Estimates from a network trained on simulations for possibly hypothetical materials (not calculations)

Q: What does ML-r2SCAN+rVV10 give for RuAl (110) in contact with Pt₂Si (112)?
A: The interlayer distance at the interface is 2.1 Å.

Q: What does ML-r2SCAN+rVV10 give for CuAu (101) in contact with TaN-terminated ε-TaN-type TaN (11−21)?
A: The interlayer distance at the interface is 2.1 Å.

Q: What does ML-r2SCAN+rVV10 give for Ni (111) in contact with B-terminated W₂B (001)?
A: The interlayer distance at the interface is 1.4 Å.

Task: estimate the ML-r2SCAN+rVV10 result for Fe(110) on W5Si3(101) (W5Si3 structure).
Answer: interlayer distance at the interface 1.8 Å

Q: What does ML-r2SCAN+rVV10 give for Li (110) in contact with Mo₂N (101)?
A: The interlayer distance at the interface is 1.4 Å.

Q: What does ML-r2SCAN+rVV10 give for Mo (110) in contact with Ta-terminated TaB₂ (0001)?
A: The interlayer distance at the interface is 2.3 Å.

Task: estimate the ML-r2SCAN+rVV10 result for Ru(0001) on Ni2B(112) (CuAl2 structure).
Answer: interlayer distance at the interface 1.7 Å

Q: What does ML-r2SCAN+rVV10 give for Ni (111) in contact with ZrSi (210)?
A: The interlayer distance at the interface is 1.7 Å.

Task: estimate the ML-r2SCAN+rVV10 result for In (101) in contact with LiCl (110).
Answer: interlayer distance at the interface 3.2 Å

Task: estimate the ML-r2SCAN+rVV10 result for Sn (100) in contact with Sr-terminated SrHfO₃ (101).
Answer: interlayer distance at the interface 2.7 Å

Q: What does ML-r2SCAN+rVV10 give for Y (0001) in contact with IrO₂ (110)?
A: The interlayer distance at the interface is 0.9 Å.

Q: What does ML-r2SCAN+rVV10 give for Mo(110) on LaScO3(001) (orthorhombic perovskite structure)?
A: The interlayer distance at the interface is 1.6 Å.